Q: What does ML-HSE06 hybrid DFT give for Gd<sub>2</sub>TiS<sub>5</sub> (Pnma)?
A: The optical dielectric constant is 8.2.

Task: estimate the ML-r²SCAN and HSE06 result for Rb<sub>4</sub>AlPdI<sub>3</sub>F<sub>18</sub> (Pnma).
Answer: optical dielectric constant 2.23

Q: What does ML-r²SCAN and r²SCAN+rVV10 give for Ba3HgSe3O (R3)?
A: The optical dielectric constant is 5.47.

Task: estimate the ML-HSE06 hybrid DFT result for Ba<sub>2</sub>LaSbO<sub>6</sub> (P2<sub>1</sub>/c).
Answer: optical dielectric constant 3.82

Task: estimate the ML-HSE06 hybrid DFT result for Ba<sub>2</sub>GeS<sub>4</sub> (Pm).
Answer: optical dielectric constant 4.59

Q: What does ML-r2SCAN meta-GGA give for PdPt<sub>3</sub>Sc<sub>4</sub>O<sub>14</sub> (P-42m)?
A: The high-frequency dielectric constant ε<sub>∞</sub> (r2SCAN) is 7.81.

Q: What does ML-r²SCAN+U and HSE06 give for Be3(PO4)2 (P21/c)?
A: The optical dielectric constant is 2.47.

Q: What does ML-r2SCAN meta-GGA give for Mn<sub>2</sub>O<sub>2</sub>(SnO<sub>4</sub>) (Cm)?
A: The optical dielectric constant is 6.42.

Q: What does ML-r2SCAN meta-GGA give for Li<sub>2</sub>SnS<sub>3</sub> (Cmc2<sub>1</sub>)?
A: The high-frequency dielectric constant ε<sub>∞</sub> (r2SCAN) is 4.39.

Task: estimate the ML-r2SCAN meta-GGA result for Zr2ZnSn4O13 (P-1).
Answer: high-frequency dielectric constant ε<sub>∞</sub> (r2SCAN) 4.32

Q: What does ML-HSE06 hybrid DFT give for NaAgCl2 (P4/nmm)?
A: The optical dielectric constant is 3.05.

Task: estimate the ML-HSE06 hybrid DFT result for Sr2CuGe2O7 (P-421m).
Answer: optical dielectric constant 3.02

Task: estimate the ML-r²SCAN and r²SCAN+rVV10 result for lanthanum(III) telluride (Fddd).
Answer: optical dielectric constant 7.49

Task: estimate the ML-HSE06 hybrid DFT result for Rb6Er4BCl21 (P212121).
Answer: optical dielectric constant 2.62

Task: estimate the ML-r2SCAN meta-GGA result for KBrF<sub>2</sub> (P2<sub>1</sub>/m).
Answer: optical dielectric constant 2.43

Task: estimate the ML-r²SCAN+U and HSE06 result for CeMnO(LaO3) (Pnma).
Answer: optical dielectric constant 4.49